Rough figures, taken from calculations and perturbed at random

4H-silicon carbide (space group P6₃mc), oxygen at an interstitial site adjacent to aluminum replacing silicon (Oᵢ–Al_Si) / approximate DFT-HSE06 / binding energy for (Al_Si–Oᵢ)¹⁺ from Al_Si⁰ + Oᵢ¹⁺ (energy released on pairing) 1.19 eV
monoclinic hafnium dioxide (space group P2₁/c), copper at an interstitial site adjacent to carbon replacing oxygen (Cuᵢ–C_O) / approximate DFT-HSE06 (remark: a level of C_O–Cu_i may be missing) / binding energy for (C_O–Cuᵢ)¹⁻ from C_O²⁻ + Cuᵢ¹⁺ (energy released on pairing) 2.05 eV
zinc-blende AlAs (space group F-43m), Be on Al's site next to a vacancy of Al / approximate DFT-HSE06 (remark: Be_Al–v_Al can rearrange into a lower defect; v_Al can rearrange into a lower defect) / binding energy for (Be_Al–V_Al)⁴⁻ from Be_Al¹⁻ + V_Al³⁻ (energy released on pairing) -1.2 eV
BN (space group F-43m), Cl migration by the interstitial mechanism, zinc-blende, charge -1 / approximate DFT-r2SCAN (remark: The final single points moved r2SCAN's barrier by +0.13 eV, so it depends on the k-points, or on which electronic state a run finds; At the highest saddle the closed shell isn't the lowest electronic state; If the spin changes on the way, to 2 unpaired electrons, the barrier in r2SCAN in the smaller cell could be as low as 2.69 eV) / 3D migration barrier 2.9 eV
wurtzite GaN (space group P63mc), Mn on Ga's site next to interstitial F / approximate DFT-HSE06 (remark: Mn_Ga–F_i can rearrange into a lower defect; F_i can rearrange into a lower defect) / binding energy for (Mn_Ga–Fᵢ)²⁻ from Mn_Ga¹⁻ + Fᵢ¹⁻ (energy released on pairing) -0.39 eV
ordered Hf₀.₅Zr₀.₅O₂ (space group Pc), carbon replacing oxygen adjacent to carbon replacing oxygen (C_O–C_O), ordered alloy / approximate DFT-HSE06 (remark: the host may rearrange around C_O–C_O(+8); C_O–C_O(+8) may not be converged; the host may rearrange around C_O–C_O(+6); C_O–C_O(+6) may not be converged; a level of C_O–C_O may be missing) / E(8+/6+) - E_VBM 1.61 eV
diamond (carbon), carbon vacancy adjacent to a silicon substitutional (V_C–Si_C) / approximate DFT-HSE06 / binding energy for (Si_C–V_C)²⁻ from Si_C⁰ + V_C²⁻ (energy released on pairing) 8.41 eV
InGaZnO4 (space group P2/m), Al on Zn's site next to Li on Zn's site, an ordered alloy / approximate DFT-HSE06 / E(1+/0) - E_VBM 0.66 eV
zinc(II) selenide (ZnSe), selenium monovacancy adjacent to indium replacing zinc (V_Se–In_Zn) / approximate DFT-HSE06 / E(1+/1−) - E_VBM 1.79 eV
hafnon (hafnium orthosilicate), hafnium monovacancy adjacent to phosphorus replacing silicon (V_Hf–P_Si) / approximate DFT-HSE06 (remark: P_Si–v_Hf can rearrange into a lower defect; v_Hf(-4) may not be converged) / binding energy for (P_Si–V_Hf)³⁻ from P_Si¹⁺ + V_Hf⁴⁻ (energy released on pairing) 1.61 eV
hexagonal lanthanum(III) oxide (space group P-3m1), oxygen monovacancy adjacent to a lanthanum monovacancy (V_O–V_La) / approximate DFT-HSE06 (remark: the host may rearrange around v_La–v_O(+2); a lower state of v_La–v_O(+2) may be missing; the host may rearrange around v_La(0)) / binding energy for (V_La–V_O)²⁺ from V_La⁰ + V_O²⁺ (energy released on pairing) 0.8 eV
silicon (Si), antimony substitutional adjacent to a carbon substitutional (Sb_Si–C_Si) / approximate DFT-HSE06 / binding energy for (C_Si–Sb_Si)⁰ from C_Si⁰ + Sb_Si¹⁺ + e⁻ (energy released on pairing) 0.41 eV
germanium (Ge), germanium vacancy adjacent to a bismuth substitutional (V_Ge–Bi_Ge) / approximate DFT-HSE06 / binding energy for (Bi_Ge–V_Ge)³⁻ from Bi_Ge¹⁺ + V_Ge⁴⁻ (energy released on pairing) 2.19 eV
scandium(III) oxide (Sc₂O₃) (space group Ia-3), V_Sc-mediated Ca_Sc diffusion, bixbyite, -4 charge state / approximate DFT-r2SCAN (remark: The guest and the vacancy have formal charges of one sign, so they may repel, and be kept together only by the definition) / 3D migration barrier 2.42 eV
beta-Si3N4 (space group P63/m), B on Si's site next to O on N's site / approximate DFT-HSE06 / binding energy for (B_Si–O_N)⁰ from B_Si¹⁻ + O_N¹⁺ (energy released on pairing) 2.34 eV
lanthanum aluminum oxide (LaAlO₃) (space group R-3c), interstitial nitrogen diffusion, rhombohedral, -1 charge state / approximate DFT-r2SCAN / 3D migration barrier 1.01 eV
2H-MoS2 (space group P63/mmc), F on S's site / approximate DFT-HSE06 / E(0/1−) - E_VBM 1.32 eV
gallium antimonide (GaSb), interstitial tungsten diffusion, neutral / approximate DFT-r2SCAN (remark: At the highest saddle the closed shell isn't the lowest electronic state; If the spin changes on the way, to 2 unpaired electrons, the barrier in r2SCAN in the smaller cell could be as low as 1.24 eV; In r2SCAN, in the smaller cell, this record's own spin lies at only 1.50 eV at the highest saddle of the path with 2 unpaired electrons; If the spin changes on the way, to 4 unpaired electrons, the barrier in HSE06 could be as low as 1.10 eV) / 3D migration barrier 2 eV
aluminum nitride (AlN), lithium replacing aluminum adjacent to germanium replacing aluminum (Li_Al–Ge_Al) / approximate DFT-HSE06 (remark: at or just beyond a band edge in HSE06) / E(1−/3−) - E_VBM 5.98 eV
β-gallia (space group C2/m), chlorine replacing oxygen adjacent to aluminum replacing gallium (Cl_O–Al_Ga) / approximate DFT-HSE06 / binding energy for neutral pair from neutral constituents (energy released on pairing) -0.39 eV
cadmium telluride (CdTe), phosphorus replacing tellurium adjacent to silver replacing cadmium (P_Te–Ag_Cd) / approximate DFT-HSE06 (remark: the host may rearrange around P_Te(+1)) / binding energy for Fermi energy at the valence band edge (energy released on pairing) 0.83 eV
tungstenite (tungsten disulphide) (space group P6₃/mmc), tungsten monovacancy adjacent to tantalum replacing tungsten (V_W–Ta_W) / approximate DFT-HSE06 / binding energy for (Ta_W–V_W)¹⁻ from Ta_W¹⁻ + V_W⁰ (energy released on pairing) 0.5 eV
gallium(III) phosphide (GaP), oxygen replacing phosphorus adjacent to nitrogen replacing phosphorus (O_P–N_P) / approximate DFT-HSE06 / binding energy for (N_P–O_P)¹⁺ from N_P⁰ + O_P¹⁺ (energy released on pairing) 0.36 eV
Co (space group P63/mmc), vanadium migration by the vacancy mechanism, hcp, on Co's site, paired with a vacancy of Co / approximate DFT-r2SCAN / 3D migration barrier 1.09 eV
cubic calcium fluoride, fluorine monovacancy adjacent to sodium replacing calcium (V_F–Na_Ca) / approximate DFT-HSE06 / binding energy for (Na_Ca–V_F)¹⁻ from Na_Ca¹⁻ + V_F⁰ (energy released on pairing) 0.1 eV
θ-Al2O3 (space group C2/m), interstitial H next to interstitial H / approximate DFT-HSE06 / binding energy for (Hᵢ–Hᵢ)²⁺ from Hᵢ¹⁺ + Hᵢ¹⁺ (energy released on pairing) -0.76 eV
ordered Si₀.₅Ge₀.₅ (space group F-43m), interstitial gold diffusion, ordered zinc-blende, -1 charge state / approximate DFT-r2SCAN / 3D migration barrier 0.69 eV
ruthenium metal (Ru), V_Ru-mediated Mg_Ru diffusion / approximate DFT-r2SCAN / 3D migration barrier 2.64 eV
dicopper oxide (Cu₂O) (space group Pn-3m), interstitial silicon diffusion, cuprite, neutral / approximate DFT-r2SCAN (remark: The search reached its limit of time before it had tried every likely hop, so a lower path is likelier than usual; The lowest form's or the saddle's largest moves, in the smaller cell and then in HSE06, add up to over 0.8 Å, so HSE06's value is less sure) / 3D migration barrier 2.58 eV
low quartz (silicon dioxide), magnesium replacing silicon (Mg_Si) / approximate DFT-HSE06 (remark: the host may rearrange around Mg_Si(0)) / E(0/1−) - E_VBM 1.92 eV
tantalum metal (Ta) (space group Im-3m), V_Ta-mediated Mo_Ta diffusion, bcc / approximate DFT-r2SCAN / 3D migration barrier 1.73 eV
zircon-type ZrSiO₄, phosphorus replacing silicon adjacent to nitrogen replacing oxygen (P_Si–N_O) / approximate DFT-HSE06 / E(0/2−) - E_VBM 6.31 eV